Estimates, from a fitted model

Quick answer: Sr2Mg4NiBr2O6 has a room-temperature ML-estimated static dielectric constant of 11.4.